Neural-network predictions for materials that may not exist.

| formula | symmetry | method | remark | result |
|---|---|---|---|---|
| Ir3Rh on amorphous Al2O3 | - | ML-r²SCAN | a learned potential made the glass; this method failed a lab check | EWF 4.95 eV |
| Ir3Pt | Pmmn, no. 59 | ML-r²SCAN | - | Drude plasma frequency 7.00 eV |